Neural-network predictions for real and hypothetical materials:

| Formula | Space group | Case | Functional | Mean hole mass in HSE06 [mₑ] |
|---|---|---|---|---|
| Cu2ZnGeTeSe3 | P1 | carriers: holes | ML-HSE06 with spin-orbit coupling where it matters, averaged at 300 K, over all directions | 0.48 |